formula, space group, method, remark, result
LaPd4Si, Cmmm, ML-DFT (r2SCAN), -, density 9.2 g/cm³
InGeSiS glass (atomic ratio In:Ge:Si:S = 17:23:3:57), -, ML-r2SCAN+rVV10, a learned potential made the glass, mean bond length 2.407 Å